Estimates for ideal, clean interfaces

cubic CdTe(110) on a cubic ZrOS(110) substrate was studied in surrogate r2SCAN+rVV10, where its work per unit area to separate the interface into two free surfaces equals 0.38 J/m^2.

Within surrogate r2SCAN+rVV10, the CuAu(101)/graphite-type C(0001) interface (remark: this method failed its lab check) is found to have a reversible work per unit area to separate the interface into two free surfaces of 0.45 J/m^2.

Within surrogate r2SCAN+rVV10, cubic BP(110) on a cubic ZnTe(110) substrate is found to have a work per unit area to separate the interface into two free surfaces of 0.72 J/m^2.

monoclinic Nb2Se(100) on a monoclinic ZrSe3(001) substrate was studied in surrogate r2SCAN+rVV10 (remark: this method failed a lab check: work of separation), where its work per unit area to separate the interface into two free surfaces equals 1.28 J/m^2.

cubic VRh3(100) on a tetragonal Ba3SiO5(001) substrate was studied in surrogate r2SCAN+rVV10 (remark: this method failed a lab check: work of separation), where its work per unit area to separate the interface into two free surfaces equals 1.59 J/m^2.

Within surrogate r2SCAN+rVV10, the Ir(111)/β-gallia-type Ga2O3(100) interface (remark: this method failed a lab check: a work of adhesion's change between two substrates) is found to have a reversible work per unit area to separate the interface into two free surfaces of 0.9 J/m^2.

cubic Pd16S7(110) on a hexagonal Ti2GaN(0001) substrate was studied in surrogate r2SCAN+rVV10, where its work per unit area to separate the interface into two free surfaces equals 4.69 J/m^2.

Within surrogate r2SCAN+rVV10, cubic Na2Se(111) on a cubic Rb2S(111) substrate is found to have a work per unit area to separate the interface into two free surfaces of 0.28 J/m^2.

Within surrogate r2SCAN+rVV10, I41md TaP(001) on Pnma ZrPtGe(001) is found to have a work per unit area to separate the interface into two free surfaces of 4.43 J/m^2.

cubic HoAs(100) on a cubic Ir2P(111) substrate was studied in surrogate r2SCAN+rVV10, where its work per unit area to separate the interface into two free surfaces equals 2.34 J/m^2.

Within surrogate r2SCAN+rVV10, trigonal SiO2(10-10) on an orthorhombic RuGa2(010) substrate is found to have a work per unit area to separate the interface into two free surfaces of 2.11 J/m^2.

Within surrogate r2SCAN+rVV10, P63/mmc Ti2GaC(0001) on I4/mmm NbPd3(001) is found to have a work per unit area to separate the interface into two free surfaces of 4.94 J/m^2.

I4/mcm Mo2B(001) on Pm-3m LaCd(100) was studied in surrogate r2SCAN+rVV10, where its work per unit area to separate the interface into two free surfaces equals 3.44 J/m^2.

hexagonal Mg(0001) on a tetragonal BaCu2O2(001) substrate was studied in surrogate r2SCAN+rVV10 (remark: this method failed a lab check: work of separation), where its work per unit area to separate the interface into two free surfaces equals 1.28 J/m^2.

Within surrogate r2SCAN+rVV10, hexagonal Cr2AlC(10-10) on a cubic TiRu(110) substrate is found to have a work per unit area to separate the interface into two free surfaces of 2.88 J/m^2.

cubic HfO2(110) on an orthorhombic Sr2Nb2O7(010) substrate was studied in surrogate r2SCAN+rVV10, where its work per unit area to separate the interface into two free surfaces equals 1.17 J/m^2.

Within surrogate r2SCAN+rVV10, cubic PaN(111) on a cubic Cu3Au(111) substrate is found to have a work per unit area to separate the interface into two free surfaces of 3.36 J/m^2.

Within surrogate r2SCAN+rVV10, cubic FeNi3(111) on a rhombohedral Bi2GeTe4(0001) substrate (remark: this method failed a lab check: work of separation) is found to have a work per unit area to separate the interface into two free surfaces of 1.47 J/m^2.

orthorhombic Pt2Ge3(201) on a cubic YN(100) substrate was studied in surrogate r2SCAN+rVV10 (remark: this method failed a lab check: work of separation), where its work per unit area to separate the interface into two free surfaces equals 1.64 J/m^2.

Within surrogate r2SCAN+rVV10, I4/mcm TiSb2(112) on Pm-3m HfIr3(111) is found to have a work per unit area to separate the interface into two free surfaces of 3.48 J/m^2.

Within surrogate r2SCAN+rVV10, tetragonal Ba2Nb5O9(001) on a cubic Nb(100) substrate is found to have a work per unit area to separate the interface into two free surfaces of 2.42 J/m^2.

rhombohedral Bi2Te2S(0001) on an orthorhombic FeSe2(010) substrate was studied in surrogate r2SCAN+rVV10, where its work per unit area to separate the interface into two free surfaces equals 0.33 J/m^2.

rhombohedral La4Ti3O12(10-14) on a rhombohedral CdCN2(01-12) substrate was studied in surrogate r2SCAN+rVV10, where its work per unit area to separate the interface into two free surfaces equals 0.71 J/m^2.

Within surrogate r2SCAN+rVV10, Fd-3m LuIr2(100) on P42/n Zr3Si(100) is found to have a work per unit area to separate the interface into two free surfaces of 4.52 J/m^2.